Calculated results with some random noise added

When Nb on Hf's site next to Sn on Hf's site in monoclinic HfO2 (P21/c) is calculated with approximate HSE06, the Eb (positive means attraction) for (Nb_Hf–Sn_Hf) (q = 0) formed from Nb_Hf (q = 0) + Sn_Hf (q = 0) is 0.08 eV.